Machine-learning estimates for possibly hypothetical materials:

Calculations on Cu2ZnAl8 (C2/m) with ML-r²SCAN yield a plasma frequency of 7.4 eV. Calculations on NaAuSb (P4/nmm, no. 129) with ML-r2SCAN+rVV10 yield a plasma frequency of 4.4 eV. With ML-r²SCAN, we obtain for YMg5In5Ge2 (P4mm, no. 99) a plasma frequency of 5.5 eV. With ML-r²SCAN, we obtain for Ca2In3Ge (P3m1, no. 156) a plasma frequency of 3.1 eV. With ML-r²SCAN, we obtain for Ho10Ga6Si6Ge11 (P-1, no. 2) a plasma frequency of 3.2 eV. With ML-r2SCAN+U, we obtain for YbMn4O12 (P-1, no. 2) a plasma frequency of 0.3 eV. Calculations on Cu2Pt (Pnma) with ML-r²SCAN yield a plasma frequency of 5.3 eV. Calculations on Y3In3ZrSe8 (R-3m, no. 166) with ML-r2SCAN+rVV10 yield a plasma frequency of 0.3 eV. With ML-r²SCAN, we obtain for Sr2MgAl5ZnAg5 (I-4m2, no. 119) a plasma frequency of 5.6 eV. Calculations on Zr3O2 (Cmc2_1, no. 36) with ML-r²SCAN yield a plasma frequency of 2.0 eV. With ML-r²SCAN, we obtain for Nb8In4TeNO2 (Cmm2, no. 35) a plasma frequency of 2.6 eV. Calculations on Ti6NS2 (C2/m) with ML-r²SCAN yield a plasma frequency of 2.9 eV. Calculations on GaNiP (Pnma, no. 62) with ML-r2SCAN+rVV10 yield a plasma frequency of 3.9 eV. With ML-r2SCAN+rVV10, we obtain for Hf4Sb3Te (Cmmm, no. 65) a plasma frequency of 4.2 eV. With ML-r²SCAN, we obtain for Nb4Te4Mo2RuRh (P4/m, no. 83) a plasma frequency of 2.4 eV. Calculations on MgCr6O13 (P4/mmm, no. 123) with ML-r2SCAN+U yield a plasma frequency of 1.2 eV. Calculations on Ti4NiZn3 (Pmmm, no. 47) with ML-r²SCAN yield a plasma frequency of 2.9 eV. Calculations on Mn4Nb3Al3Ag2 (P3, no. 143) with ML-r²SCAN yield a plasma frequency of 1.9 eV. Calculations on SmPdAs (P63mc) with ML-r²SCAN yield a plasma frequency of 1.5 eV. Calculations on SrRh2Si5 (Immm) with ML-r²SCAN yield a plasma energy in r2SCAN of 4.4 eV. Calculations on Y3Rh2Si4 (C2/m) with ML-r²SCAN yield a plasma frequency of 3.1 eV. Calculations on NiPd3 (I4/mmm, no. 139) with ML-r²SCAN yield a plasma frequency of 5.5 eV. Calculations on Fe5Ge2 (R-3m) with ML-r²SCAN yield a plasma frequency of 5.6 eV. With ML-r²SCAN, we obtain for CoRh2Pt8 (C2/m, no. 12) a plasma frequency of 4.4 eV. Calculations on Ni2Ir2Pt (C2/m) with ML-r²SCAN yield a plasma frequency of 4.3 eV. Calculations on PuSc3Ir2Pd6 (C2, no. 5) with ML-r²SCAN yield a plasma frequency of 2.5 eV. With ML-r²SCAN, we obtain for Sc4SiIr5 (P4/mmm, no. 123) a plasma frequency of 4.1 eV. Calculations on YbMg (P4mm) with ML-r²SCAN yield a plasma frequency of 3.8 eV. Calculations on CaInP (P4/nmm, no. 129) with ML-r2SCAN+rVV10 yield a plasma frequency of 3.8 eV. With ML-r²SCAN, we obtain for V5CN4 (P-6m2, no. 187) a plasma frequency of 3.3 eV. With ML-r²SCAN, we obtain for La3Ni4Si2 (C2/m, no. 12) a plasma frequency of 2.8 eV. With ML-r2SCAN+rVV10, we obtain for TaMoSb (P4/nmm) a plasma frequency of 3.1 eV.